# Learned estimates of DFT results (not calculations)

According to ML-DFT-r2SCAN, the NbPd3/InGaAs2(110) interface has an interface energy per unit area of 0.48 J/m2.

At the ML-HSE06+SOC level, AlP0.0625Sb0.9375/In0.1875Al0.8125As on GaSb(001) (remark: this method failed a lab check) shows a CBM of the second layer relative to the first layer of -0.49 eV.

At the ML-DFT-r2SCAN level, Ga2PtNi (C2/m) shows a modulus of elasticity in shear of 55 GPa.

At the ML-DFT-r2SCAN level, the (011) facet of Mo3Tb2P4 (P2_1/c) shows an E_vac − EF of 3.54 eV.